A fitted model's guesses for possibly hypothetical materials (not first-principles results).

Calculations on the C_N–N_C double antisite in calcium cyanamide (CaCN2) (space group R-3m) (charge: 0) with ML-r²SCAN yield an energy to exchange two nearby atoms of 3.04 eV.

Calculations on BaY3CuAg3GaGe3 (space group P6_3/mmc) with ML-r²SCAN yield a formation energy of -0.60 eV per atom.